These calculated values have been blurred a little, so none is exact

The N–vacancy complex (NB–VB) in hexagonal boron nitride was studied in approximate HSE06 (remark: N_B–v_B(+3) can rearrange into a lower defect; a lower state of N_B–v_B(+3) may be missing; N_B–v_B(+3) may not be converged; N_B–v_B(+2) may not be converged), where its (+3/+2) CTL above the VBM equals 0.38 eV. Within approximate HSE06, the Nb–Zr complex (NbHf–ZrHf) in m-hafnium dioxide is found to have an E_bind (Fermi level at the host's own trapped hole's level, positive = bound) of 0.09 eV. Within approximate HSE06, the Cd–vacancy complex (CdIn–VP) in ZB indium(III) phosphide is found to have a (+2/0) CTL below the CBM of 0.54 eV. The Cl–N complex (ClO–NO) in monoclinic zirconium oxide [P2_1/c] was studied in approximate HSE06, where its E_bind (Cl(O)⁺¹ + N(O)⁺² -> (Cl(O)-N(O))⁺³, positive = bound) equals 0.34 eV. Within approximate HSE06, the C–Zn complex (CAl–ZnAl) in α-aluminium oxide is found to have an E_bind (C(Al)⁺¹ + Zn(Al)⁰ -> (C(Al)-Zn(Al))⁺¹, positive = bound) of 1 eV. The P–vacancy complex (PSi–VSi) in hafnon (hafnium orthosilicate) was studied in approximate HSE06 (remark: P_Si–v_Si(-3) may not be converged; P_Si–v_Si can rearrange into a lower defect; v_Si(-4) may not be converged; v_Si can rearrange into a lower defect), where its E_bind (Fermi level in the middle of the gap, positive = bound) equals 0.8 eV. Within approximate HSE06, the Ga–O complex (Ga(Si)–O(i)) in 4H-silicon carbide is found to have an E_bind (neutral defects, positive = bound) of 1.11 eV. P migration by the vacancy mechanism in AlAs [F-43m] (zinc-blende, on As's site, paired with a vacancy of As, charge -1) was studied in approximate r2SCAN, where its 3D migration energy barrier E_m equals 2.47 eV. Ca on Al's site next to Mg on Al's site in wurtzite AlN [P63mc] was studied in approximate HSE06, where its (-1/-2) CTL above the VBM equals 2.17 eV. Within approximate HSE06, Ga on Si's site next to interstitial Na in alpha-quartz SiO2 [P3221] is found to have an E_bind (Fermi level at the valence band maximum, positive = bound) of 0.32 eV. Ge diffusing interstitially in wurtzite beryllia [P6_3mc] (charge state +4) was studied in approximate HSE06 (remark: In r2SCAN another form that isn't compact lies up to 0.2 eV below the one that the barrier counts from), where its 3D migration energy barrier E_m equals 2.93 eV. Within approximate HSE06, the Ag–Na complex (AgCd–NaCd) in zinc-blende cadmium telluride [F-43m] is found to have an E_bind (Ag(Cd)⁰ + Na(Cd)⁻¹ + h⁺ -> (Ag(Cd)-Na(Cd))⁰, positive = bound) of 0.79 eV.